Values estimated by a neural network for materials that may not exist (not first-principles results).

Within ML-r2SCAN meta-GGA, the (100) surface plane of ZnSrF4 [P21/c] is found to have a surface energy of 0.5 J/m^2.
Within ML-r2SCAN+rVV10, C12H13IrO4S [P-1] is found to have a m_h* of 8 m₀.
The (001) surface plane of MgSrTe2 [Pnma] (from the bulk band edges) was studied in ML-HSE06 hybrid DFT, where its VBM depth below vacuum equals 5.7 eV.
Within ML-r2SCAN meta-GGA, amorphous (SnO2)0.644(In2O3)0.13(SiO2)0.226 (remark: a learned potential made the glass) is found to have a total dielectric constant (electronic + ionic) of 13.
Within ML-HSE06 hybrid DFT, Ir4Y2Sr3Ba3O18 [P-3m1] is found to have a predicted band gap of 0.1 eV.
ordered Mg0.8Cd0.2S [P3m1] was studied in ML-HSE06+D3, where its predicted band gap equals 3.3 eV.
Within an ML model of the study of adsorption in HSE06 (starting from r2SCAN's structures), the (001) surface plane of PaYGe2O8 [I-4m2] is found to have an energy of hydrogen adsorption with the Heyd–Scuseria–Ernzerhof (HSE06) functional of -0.1 eV.
Within ML-r2SCAN meta-GGA, Mg4FeCu4NiPd2 [P4/mmm] is found to have a plasma frequency of 5.0 eV.
Within ML-G0W0 with spin-orbit coupling, Be3Li3PN3 [I4mm] is found to have a predicted band gap of 2.1 eV.
cubic triiron silicide (110) on rhombohedral calcium stannate (0001) was studied in ML-r2SCAN+rVV10 with HSE06 band edges (remark: this method failed a lab check), where its Schottky barrier Φ_n equals 1.1 eV.
Within ML-r2SCAN meta-GGA, AuPt2Th2 [P4/mbm] is found to have a plasma frequency of 4.1 eV.
Al6Zn8Cu3Sr2 [R-3m] was studied in ML-r2SCAN meta-GGA, where its room-temperature resistivity equals 17 μΩ-cm.
Within ML-r2SCAN+rVV10, trigonal lanthanum oxyselenide (0001) on top of hexagonal Sr3GaN3(0001) (remark: this method failed a lab check) is found to have an interfacial work of separation of 1.0 J/m^2.
Within ML-r2SCAN meta-GGA, the (12-1) surface plane of Mo2ZnO7 [P21] is found to have a surface energy of 0.3 J/m^2.
lead(001) deposited on indium oxide (01−12) (corundum structure) was studied in ML-r2SCAN+rVV10 with HSE06 band edges, where its Schottky barrier Φ_n equals -0.3 eV.
The (111) surface plane of CrFeCoO4 [P4122] was studied in ML-r2SCAN meta-GGA, where its VBM depth below vacuum equals 4.8 eV.
RhRu on amorphous zirconia, interfacial oxygen 7 nm⁻² was studied in ML-r2SCAN meta-GGA (remark: a learned potential made the glass), where its unrelaxed W_sep equals 2.0 J/m^2.
Within ML-r2SCAN+rVV10, Yb3SmS6 [P21/m] (remark: 4f levels left out) is found to have a predicted band gap of 0.0 eV.
Within ML-r2SCAN, quasi-harmonic to first order, MgTa3MoN7 [Pmm2] is found to have a r2SCAN-calculated average linear thermal expansivity at T = 300 K of 6 ppm/K.
SnAg2CaSe4 [I-42m] was studied in ML-HSE06 hybrid DFT, where its high-frequency dielectric constant equals 6.0.
Within ML-r2SCAN meta-GGA, BWSbO6 [C2] is found to have a m_h* of 2.1 m₀.
Within ML-r2SCAN+rVV10 with HSE06 band edges, Pd(001) on SnO(001) (litharge structure) is found to have a Schottky barrier Φ_n of 0.0 eV.
Pb(001) on Al2SiO5(101) (andalusite structure) was studied in ML-r2SCAN+rVV10 with HSE06 band edges, where its Schottky barrier Φ_n equals 2.5 eV.
Within ML-HSE06+SOC, In0.25Al0.6875Ga0.0625N/In0.25Al0.75N on Al0.875Ga0.125N(0001) (remark: this method failed a lab check) is found to have a VBM of In0.25Al0.6875Ga0.0625N relative to In0.25Al0.75N of 0.0 eV.